Estimates for ideal, clean interfaces

Compound, Method, Remark, Result
cubic YNiBi(100)/rhombohedral Ca2AsI(10-14) interface, ML-estimated r²SCAN+rVV10, -, work of separation per unit area 1.48 J/m^2
I41/amd Mo2N(001) on Im-3m Na(111), ML-estimated r²SCAN+rVV10, -, work of separation per unit area 1.16 J/m^2
cubic LaPb3(111)/rhombohedral Pt3Te4(0001) interface, ML-estimated r²SCAN+rVV10, -, work of separation per unit area 0.92 J/m^2
α-MoGe2(101)/rutile IrO2(101) interface, ML-estimated r²SCAN+rVV10, -, work of separation per unit area 2.65 J/m^2
I-4 Cu2ZnSnS4(100) on Fm-3m MgSe(100), ML-estimated r²SCAN+rVV10, -, work of separation per unit area 0.36 J/m^2
Na(110)/Ti-terminated 211 MAX-type Ti2SnC(0001), ML-estimated r²SCAN+rVV10, "this method has passed no lab check, and failed one on pairs that react", interface separation energy 1.3 J/m^2
tetragonal NbAs(103)/tetragonal CsN3(110) interface, ML-estimated r²SCAN+rVV10, this method failed a lab check: work of separation, work of separation per unit area 0.19 J/m^2
orthorhombic PtGe2(101)/marcasite-type CuSe2(001) interface, ML-estimated r²SCAN+rVV10, -, work of separation per unit area 1.09 J/m^2
bcc W(110)/hexagonal GaN(10-10) interface, ML-estimated r²SCAN+rVV10, this method failed a lab check: work of separation, work of separation per unit area 3.09 J/m^2
cubic KTaO3(110)/cubic Ba2MgWO6(100) interface, ML-estimated r²SCAN+rVV10, -, work of separation per unit area 1.17 J/m^2
P6/mmm LaZn5(11-21) on I4/mmm Sr4As2O(001), ML-estimated r²SCAN+rVV10, this method failed a lab check: work of separation, work of separation per unit area 1.4 J/m^2
tetragonal FePt(001)/cubic RbGeI3(100) interface, ML-estimated r²SCAN+rVV10, this method failed a lab check: work of separation, work of separation per unit area 1.28 J/m^2
cubic MgS(100)/scheelite CaWO4(001) interface, ML-estimated r²SCAN+rVV10, -, work of separation per unit area 1.1 J/m^2
monoclinic Ni3Sn4(001)/hexagonal La(0001) interface, ML-estimated r²SCAN+rVV10, -, work of separation per unit area 2.49 J/m^2
CsCl-type SmRh(100)/orthorhombic Ag2BaSnS4(001) interface, ML-estimated r²SCAN+rVV10, this method failed a lab check: work of separation, work of separation per unit area 2.48 J/m^2
Cmcm SrSn(010) on C2/m TaAs2(20-1), ML-estimated r²SCAN+rVV10, -, work of separation per unit area 1.34 J/m^2
trigonal Tm2O2S(01-11)/orthorhombic Si2N2O(110) interface, ML-estimated r²SCAN+rVV10, -, work of separation per unit area 1.83 J/m^2
orthorhombic ScGe2(021)/tetragonal ZnGeAs2(110) interface, ML-estimated r²SCAN+rVV10, this method failed a lab check: work of separation, work of separation per unit area 1.45 J/m^2
cubic NiMnSb(100)/cubic LaSe(100) interface, ML-estimated r²SCAN+rVV10, -, work of separation per unit area 2.19 J/m^2
Cr(110)/Ca-terminated orthorhombic perovskite-type CaSnO3(010), ML-estimated r²SCAN+rVV10, this method failed a lab check: a work of adhesion's change between two substrates, interface separation energy 1.46 J/m^2
hexagonal TaB2(0001)/trigonal CaMg2N2(0001) interface, ML-estimated r²SCAN+rVV10, this method failed a lab check: work of separation, work of separation per unit area 1.89 J/m^2
orthorhombic AlGaN2(010) [wurtzite (10-10)]/orthorhombic Ba3P4(010) interface, ML-estimated r²SCAN+rVV10, -, work of separation per unit area 1.07 J/m^2
half-Heusler DyNiSb(100)/orthorhombic ThS2(100) interface, ML-estimated r²SCAN+rVV10, -, work of separation per unit area 1.71 J/m^2
cubic Nb3Pt(110)/orthorhombic Pd7Se4(010) interface, ML-estimated r²SCAN+rVV10, -, work of separation per unit area 4.36 J/m^2
monoclinic CoGe(001)/orthorhombic BaB2Se6(001) interface, ML-estimated r²SCAN+rVV10, this method failed a lab check: work of separation, work of separation per unit area 1.24 J/m^2
Pm-3m NdB6(111) on P63/mmc Ti3Al(20-21), ML-estimated r²SCAN+rVV10, -, work of separation per unit area 3.1 J/m^2
cubic LaPd3(111)/cubic PtSn2(111) interface, ML-estimated r²SCAN+rVV10, -, work of separation per unit area 1.94 J/m^2
cubic Ir(111)/hexagonal CdS(0001)A interface, ML-estimated r²SCAN+rVV10, this method failed a lab check: work of separation, work of separation per unit area 2.01 J/m^2
P-3m1 Ni2In3(10-10) on Pnma YAlO3(110), ML-estimated r²SCAN+rVV10, this method failed a lab check: work of separation, work of separation per unit area 1.3 J/m^2
cubic YPt3(110)/hexagonal Mg(10-11) interface, ML-estimated r²SCAN+rVV10, -, work of separation per unit area 4 J/m^2
C15 NdPt2(111)/C15 ZrW2(111) interface, ML-estimated r²SCAN+rVV10, -, work of separation per unit area 5.03 J/m^2
P4/mmm FePd(101) on I4/mcm Cr5B3(001), ML-estimated r²SCAN+rVV10, -, work of separation per unit area 4.8 J/m^2